Within ML-r2SCAN+rVV10, the (101̄7) face of LiSnTe₂ (R3̄m, No. 166) is found to have a work function Φ of 4.6 eV. PtS₄Sr₂ (Pnma, No. 62) was studied in ML-r2SCAN and r2SCAN+rVV10, where its total (electronic + ionic) dielectric constant equals 12. Within ML-DFT (r2SCAN), CaIrZn₆ (C2/m, No. 12) is found to have an unscreened plasma frequency of 4.5 eV. Within ML-DFT (r2SCAN), the (101) face of AgC₄CuSiZn (P2₁/c, No. 14) is found to have a surface formation energy of 1.0 J/m2. Within ML-r2SCAN+rVV10, Ni(111) on CdF2(110) (fluorite structure) (remark: this method failed a lab check) is found to have a work of separation (WoS) of 1.2 J/m2. The (100) face of manganese(II) tungstate (MnWO₄) (I4₁md, No. 109) was studied in ML-DFT (r2SCAN), where its surface formation energy equals 0.7 J/m2. Within ML-r2SCAN with HSE06 band edges, F on O's site in Ra2LaBiO6 (R-3) (remark: further charges may be stable) is found to have a (0/+) thermodynamic transition level above the valence band edge of 2.8 eV. Within ML-DFT-PBEsol, CuFe₂Li₆N₃ (R3̄, No. 148) is found to have a ΔH_f of -0.4 eV per atom. Within ML-DFT (r2SCAN), Pd9In2Ga (P4/mmm) is found to have an estimated band gap of 0.0 eV. CsScTe₃Zn (Cmcm, No. 63) was studied in ML-DD-r2SCANH with spin-orbit coupling, where its estimated band gap equals 1.8 eV. Within ML-r2SCAN+rVV10, 1L-α-In₂Se₃ (octahedral In down) in contact with RuO₂(110) is found to have an unrelaxed W_sep of 0.5 J/m2. Within ML-hybrid DFT (HSE06), C₆H₈N₂S₄ (P2₁/c, No. 14) is found to have an estimated band gap of 3.5 eV. Within ML-r2SCAN with HSE06 band edges, Li on Pb's site in PbBiO(PO4) (C2/m) (remark: further charges may be stable) is found to have a (-/0) thermodynamic transition level above the valence band edge of 1.0 eV. Cuᵢ in Ca₂O₆PtSn (P2₁/c, No. 14) was studied in ML-r2SCAN with HSE06 band edges (remark: further charges may be stable), where its (0/+) thermodynamic transition level above the valence band edge equals 2.3 eV. Zr4Ga3P8 (P-4m2) was studied in ML-DFT (r2SCAN), where its estimated band gap equals 0.0 eV. C₆₃La₁₇H₁₁N₉ glass (mass density 2.310 g cm⁻³) was studied in ML-r2SCAN+rVV10 (remark: a learned potential made the glass), where its formation energy E_f equals -0.3 eV per atom. bilayer PdSn was studied in ML-r2SCAN+rVV10 (remark: this method failed a lab check), where its interlayer separation energy equals 0.50 J/m2. Within ML-r2SCAN+rVV10 with HSE06 band edges, V(O) in As₂Ca₄O (I4/mmm, No. 139) (remark: further charges may be stable) is found to have a (0/+) thermodynamic transition level above the valence band edge of 1.4 eV. the PtSn/InAs(100) metal-semiconductor junction was studied in ML-r2SCAN with HSE06 band edges (remark: this method failed a lab check), where its E_c − E_F at the interface equals -0.3 eV. The (001) face of Cu₅Nb₁₇ (P2/m, No. 10) was studied in ML-DFT-PBEsol, where its work function Φ equals 4.5 eV. Within ML-DFT (r2SCAN), IO₆PbRh (P312, No. 149) (at 300 K) is found to have an isotopically pure lattice thermal conductivity of 5 W/m-K. The (015) surface of Sm2Ir2Cd (Immm) was studied in ML-DFT (r2SCAN), where its surface formation energy equals 1.2 J/m2. Within ML-r2SCAN+D3, Se₅₄Ge₂₄Si₁₄As₈ glass (remark: a learned potential made the glass) is found to have an estimated E_g excluding tail states of 1.7 eV. Within ML-r2SCAN+rVV10, Ni(001) in contact with SiC(101̄0) (4H type) (remark: this method failed a lab check) is found to have a work of separation (WoS) of 3.8 J/m2.